Machine-learning estimates, not calculations

compound & method & remark & work of separation [J/m²] \\
\hline
Pm-3m MgAg(110) on I-42d CuAlS2(101) & estimated r2SCAN+rVV10 & this method failed a lab check: work of separation & 0.95 \\
molybdenum disilicide (110)/zirconium monotelluride (11$\bar{2}$0) junction & estimated r2SCAN+rVV10 & - & 2.3 \\
Pm-3m PrCd(100) on P6322 BaAl2O4(0001) & estimated r2SCAN+rVV10 & this method failed a lab check: work of separation & 1.81 \\
PrCd(110)/gallium(III) selenide (010) junction & estimated r2SCAN+rVV10 & this method failed a lab check: work of separation & 1.84 \\
ditungsten carbide (010)/ditellurium pentoxide (100) junction & estimated r2SCAN+rVV10 & this method failed a lab check: work of separation & 4.14 \\
ceria(111)/lanthanum vanadate (010) junction & estimated r2SCAN+rVV10 & - & 0.81 \\
Bi$_{4}$Se$_{3}$(0001)/germanium monosulfide (001) junction & estimated r2SCAN+rVV10 & this method failed a lab check: work of separation & 0.29 \\
dicobalt silicide (100)/YNi$_{2}$(100) junction & estimated r2SCAN+rVV10 & - & 3.88 \\
LaPd$_{3}$(110)/barium fluoride (110) junction & estimated r2SCAN+rVV10 & this method failed a lab check: work of separation & 1.35 \\
LaPd$_{3}$(100)/titanium dioxide (100) (P4$_{2}$/mnm) junction & estimated r2SCAN+rVV10 & this method failed a lab check: work of separation & 1.49 \\
Fm-3m Al(111) on R-3m KPrS2(10-14) & estimated r2SCAN+rVV10 & this method failed a lab check: work of separation & 0.56 \\
diyttrium carbide (10$\bar{1}$4)/TmAu(100) junction & estimated r2SCAN+rVV10 & - & 2.36 \\